Surrogate-model predictions

According to estimated r²SCAN+rVV10, ZrW2 (100) [Fd-3m]/platinum (111) [Fm-3m] has a work of separation of 6.33 J/m².